Machine-learning estimates, not calculations

Task: estimate the surrogate r2SCAN+rVV10 result for Ta<sub>2</sub>C (0001) on top of In (001).
Answer: work of separation 3 J/m²

Q: What does surrogate r2SCAN+rVV10 give for RuSi (110) on top of IrSb<sub>3</sub> (110)?
A: The work of separation is 2.3 J/m².

Q: What does surrogate r2SCAN+rVV10 give for ZrMo<sub>2</sub> (111) on top of Hf<sub>2</sub>Ge (112)?
A: The work of separation is 5.3 J/m².

Task: estimate the surrogate r2SCAN+rVV10 result for YZn (100) on top of SiO<sub>2</sub> (001) (P4<sub>1</sub>2<sub>1</sub>2) (remark: this method failed a lab check: work of separation).
Answer: work of separation 3.3 J/m²

Task: estimate the surrogate r2SCAN+rVV10 result for MoGe<sub>2</sub> (100) on top of TiGe<sub>2</sub> (010).
Answer: work of separation 2.4 J/m²

Task: estimate the surrogate r2SCAN+rVV10 result for NbRh<sub>3</sub> (100) on top of Cu<sub>2</sub>ZnSiTe<sub>4</sub> (001) (remark: this method failed a lab check: work of separation).
Answer: work of separation 2.2 J/m²

Task: estimate the surrogate r2SCAN+rVV10 result for P6/mmm YCu5(10-10) on P63/mmc Ta2AlC(0001).
Answer: work of separation 3.9 J/m²

Task: estimate the surrogate r2SCAN+rVV10 result for R32 Ni3Se2(10-11) on Fm-3m LiBr(100) (remark: this method failed a lab check: work of separation).
Answer: work of separation 0.3 J/m²

Q: What does surrogate r2SCAN+rVV10 give for YMg (110) on top of ZrNi<sub>3</sub> (0001)?
A: The work of separation is 3.1 J/m².

Q: What does surrogate r2SCAN+rVV10 give for CuMnAs (001) on top of CuS<sub>2</sub> (100)?
A: The work of separation is 2 J/m².

Task: estimate the surrogate r2SCAN+rVV10 result for Ta<sub>2</sub>AlC (0001) on top of Mo<sub>3</sub>Ga (100).
Answer: work of separation 5 J/m²

Q: What does surrogate r2SCAN+rVV10 give for YGa<sub>2</sub> (0001) on top of Ta<sub>2</sub>Ni (110)?
A: The work of separation is 3.6 J/m².